Machine-learning estimates.

Calculations on zinc selenide (110) contacted by PtSn with ML-r2SCAN yield an interface energy of 1.07 J/m².

Calculations on LaCu2 on GaP(001) with ML-r2SCAN yield an interface energy of -1.23 J/m².

Calculations on Ti3Pt on ZnO(000-1) with ML-r2SCAN yield an interface energy of -4.19 J/m².

With ML-r2SCAN, we obtain for aluminum phosphide (001) contacted by Ni3Ge an interface energy of 0.97 J/m².

With ML-r2SCAN, we obtain for AlGaN2(0001) contacted by Hf2Ga an interface energy of -1.18 J/m².

With ML-r2SCAN, we obtain for InGaAs2(001) contacted by Au2Pb an interface energy of 0.42 J/m².

With ML-r2SCAN, we obtain for Ni2Ga3 on InGaP2(001) an interface energy of 0.95 J/m².

With ML-r2SCAN, we obtain for AlGaAs2(110) contacted by α-FeSi2 an interface energy of 1.81 J/m².

Calculations on InGaAs2(110) contacted by yttrium monoselenide with ML-r2SCAN yield an interface energy of -0.04 J/m².

Calculations on In2AsP(110) contacted by trinickel boride with ML-r2SCAN yield an interface energy of 0.90 J/m².

Calculations on PtGe2 on CdS(10-10) with ML-r2SCAN yield an interface energy of 0.84 J/m².

Calculations on AlGaN2(0001) contacted by VAu2 with ML-r2SCAN yield an interface energy of 1.14 J/m².

With ML-r2SCAN, we obtain for 3C-SiC(110) contacted by ScRh an interface energy of 1.65 J/m².

With ML-r2SCAN, we obtain for silicon(111) contacted by MoNi3, with segregated S an interface energy of -0.42 J/m².

With ML-r2SCAN, we obtain for aluminum phosphide (001) contacted by ScNi2 an interface energy of 0.26 J/m².

With ML-r2SCAN, we obtain for indium phosphide (100) contacted by CuAl an interface energy of 0.87 J/m².

With ML-r2SCAN, we obtain for aluminum antimonide (001) contacted by Ta3Sb an interface energy of 1.12 J/m².

With ML-r2SCAN, we obtain for Mg2La on Cd2SeTe(001) an interface energy of -1.82 J/m².

Calculations on 6H-SiC(0001) contacted by yttrium dodecaboride with ML-r2SCAN yield an interface energy of 1.53 J/m².

Calculations on Ga2AsP(001) contacted by Zr3Cu4Si2 with ML-r2SCAN yield an interface energy of 0.19 J/m².

With ML-r2SCAN, we obtain for AlGaSb2(110) contacted by Pt3Ga an interface energy of -0.38 J/m².

Calculations on VPd2 on CdS(0001) with ML-r2SCAN yield an interface energy of 0.54 J/m².

Calculations on TaV2 on InGaAs2(001) with ML-r2SCAN yield an interface energy of 0.13 J/m².

Calculations on boron phosphide (001) contacted by iridium with ML-r2SCAN yield an interface energy of 1.15 J/m².